Values estimated by a neural network for possibly hypothetical materials

Calculations on TiTa₂O₂S₄ (P3m1, no. 156) with ML-HSE06 yield an estimated band gap of 0.00 eV.
Calculations on Ti alloyed with Cr (T = 400 K) with ML-r2SCAN yield a free energy of segregation to grain boundaries of -0.18 eV.